Bi2Sn4O11 [P63/m]
functional: ML-r²SCAN + SOC
r2SCAN gap with the coupling: 2.9 eV

C14H28N2Se12Zn [P-1]
functional: ML-r²SCAN + SOC
r2SCAN gap with the coupling: 1.8 eV

LiCeCuS3 [#63]
functional: ML-r²SCAN + SOC
r2SCAN gap with the coupling: 0.6 eV

InLaAs2 [#115]
functional: ML-r²SCAN + SOC
r2SCAN gap with the coupling: 0.1 eV

Na3Ca2Zn2P29 [#2]
functional: ML-r²SCAN + SOC
r2SCAN gap with the coupling: 1.7 eV

NaBa4CoO4(CO3)2 [#121]
functional: ML-r²SCAN + SOC
r2SCAN gap with the coupling: 1.6 eV

Fe2OSe2 [#36]
functional: ML-r²SCAN + SOC
r2SCAN gap with the coupling: 0.7 eV

Na5TlH6 [#12]
functional: ML-r²SCAN + SOC
r2SCAN gap with the coupling: 2.7 eV

C10Cs13N3O7 [#194]
functional: ML-r²SCAN + SOC
r2SCAN gap with the coupling: 2.5 eV

In3GaS6 [#109]
functional: ML-r²SCAN + SOC
r2SCAN gap with the coupling: 1.9 eV

AgYO2 [#129]
functional: ML-r²SCAN + SOC
r2SCAN gap with the coupling: 1.5 eV

RbLiTeS4 [#82]
functional: ML-r²SCAN + SOC
r2SCAN gap with the coupling: 1.9 eV